# Neural-network predictions for possibly hypothetical materials

ML-r2SCAN+rVV10 run on Ba2Y3AuSb4 in P-4m2 finished: predicted bandgap = 0.00 eV
ML-r2SCAN+U run on FeInAlO4 in P222_1 finished: predicted bandgap = 1.24 eV